Machine-learning estimates (not calculations):

[ML-r²SCAN+rVV10] H₁₄C₁₀N₂O₃ (113) [Pmm2]: ionization energy = 5.41 eV
[ML-r2SCAN] LiBeTiF₇ (0001) [R3]: ionization energy = 10.26 eV
[ML-r2SCAN] Na₂MgHf₂N₄ (202̄5) [R32]: ionization energy = 3.03 eV
[ML-r²SCAN+rVV10] WS₂ (tungsten disulphide) [P6₃/mmc], (101̄2) facet: ionization energy = 5.35 eV
[ML-r²SCAN+U+rVV10] Mn₃V₂O₈ (manganese orthovanadate) [I4̄], (100) facet: ionization energy = 6.42 eV
[ML-r2SCAN] Cs₅As₂Nb₃S₁₀F₁₀ (010) [Pc]: ionization energy = 4.91 eV
[ML-r²SCAN+rVV10] Ga(IO₃)₃ (gallium iodate) [P6₃], (101̄0) facet: ionization energy = 7.81 eV
[ML-r²SCAN+D4] WO₂Br₂ (tungsten dibromide dioxide) [I4/m], (110) facet: ionization energy = 7.14 eV
[ML-r2SCAN] Sn3Pb3N4O6 [C2/c], (11-2) surface: ionization energy = 5.19 eV
[ML-r²SCAN+rVV10] BaZnBi₂S₁₂ (023) [Cm]: ionization energy = 5.34 eV
[ML-r2SCAN] BeO (beryllia) [R3m], (112̄0) facet: ionization energy = 7.55 eV
[ML-r2SCAN] NaZr2N3 [P63/mmc], (0001) surface: ionization energy = 1.36 eV
[ML-r2SCAN] CsRbCuAs [Pmn21], (011) surface: ionization energy = 1.51 eV
[ML-r2SCAN] GaAsO4 [P2/c], (010) surface: ionization energy = 8.55 eV
[ML-r²SCAN+rVV10] Lu₂SnS₄ (010) [Pnma]: ionization energy = 5.35 eV
[ML-r²SCAN+rVV10] Er₄CdS₇ (130) [Cm] (remark: 4f levels left out): ionization energy = 5.62 eV
[ML-r²SCAN+rVV10] ZnIn₂SiN₄ (102̄) [P2₁]: ionization energy = 5.15 eV
[ML-r²SCAN+rVV10] K₂PtSiTe₄ (411) [I4/mcm]: ionization energy = 4.38 eV
[ML-r²SCAN+rVV10] GeFeO4 [C2/m], (20-1) surface: ionization energy = 7.88 eV
[ML-r²SCAN+U+rVV10] V₃Cr₁₄Re₆MoO₅₁ (011) [P1̄]: ionization energy = 6.04 eV
[ML-r²SCAN+U+rVV10] Co2Ti2O7 [P-1], (010) surface: ionization energy = 6.87 eV
[ML-r2SCAN] Mg₇Ge₈O₂₂(O₂) [C2/m], (110) facet: ionization energy = 6.97 eV
[ML-r2SCAN] AgCd₂GaS₄ (100) [P2₁]: ionization energy = 6.15 eV
[ML-r2SCAN] K₃LaSb₂O₆ (0001) [P3̄m1]: ionization energy = 3.97 eV
[ML-r2SCAN] Ge3As2Te6 [P63mc], (11-20) surface: ionization energy = 4.79 eV
[ML-r2SCAN] Pd₂B₂O₅ (112) [Pmma]: ionization energy = 6.10 eV
[ML-r²SCAN+rVV10] KZn₃Te₂ (001) [C2/m]: ionization energy = 2.48 eV
[ML-r2SCAN] La₃As₃O₁₁ (132) [Imm2]: ionization energy = 6.14 eV
[ML-r²SCAN+rVV10] Ga(VO₂)(VO₃)₄ (100) [I4̄]: ionization energy = 8.63 eV
[ML-r²SCAN+rVV10] NiMnF8 [I-4], (101) surface: ionization energy = 9.66 eV
[ML-r²SCAN+rVV10] Ge₃WN₆ (0001) [P3m1]: ionization energy = 6.76 eV
[ML-r2SCAN] NaGa(SO4)2 [P-3m1], (0001) surface: ionization energy = 6.51 eV